Estimated by a model fitted to DFT

We ran ML-estimated HSE06 on C in place of one N atom paired with W in place of one Al atom in wurtzite AlN and found that its fixed-charge binding energy for C_N(-1) + W_Al(+2) → C_N–W_Al(+1) is 2.24 eV.